A fitted model's guesses for possibly hypothetical materials (not first-principles results)

tetragonal cerium plutonium manganese oxide CePu2Mn9O24 (I-4, #82) by ML-r²SCAN+rVV10 -> predicted band gap 0.18 eV
orthorhombic Ca6Rh2Ag intermetallic (Immm, #71) by ML-r2SCAN -> predicted band gap 0.00 eV
cubic Ba6Mg23 intermetallic (Fm-3m, #225) by ML-r2SCAN -> predicted band gap 0.00 eV
BaSrLa2Ir (P4/mmm) by ML-r2SCAN -> predicted band gap 0.00 eV